# Neural-network predictions for possibly hypothetical materials

Compound  Symmetry  Functional  Remark  Result
Zr6Cr3Ni3Ge2As10  P-1  ML-r2SCAN  -  bulk modulus 119 GPa
Pd₃Ga₄In₁₀Mg₄Hf₂(001) surface  Cmce, no. 64  ML-RPBE  -  adsorption energy of H by RPBE 0.0 eV
junction between In₀.₃₁₂₅Ga₀.₆₈₇₅As and In₀.₅₆₂₅Al₀.₄₃₇₅As, pseudomorphic on InAs(001)  -  ML-HSE06+SOC  this method failed a lab check  electron barrier from the first layer into the second 0.5 eV
Sr5Al7Co16Ge9  I41/amd  ML-r2SCAN  -  shear modulus 63 GPa
BiTa₁₅CuAg₁₅O₄₈(010) surface  P1, no. 1  ML-r2SCAN  -  surface energy 1.1 J/m²
Ga₈As₄SeO₂₀  P321, no. 150  ML-HSE06  -  estimated band gap 3.5 eV
Si₃N₄(0001) (β-silicon nitride structure) covered by Cu(001)  -  ML-r²SCAN+rVV10 with HSE06 band edges  -  electron barrier 3.8 eV
C6H2CaO4S  Pbcm  ML-HSE06  -  estimated band gap 3.6 eV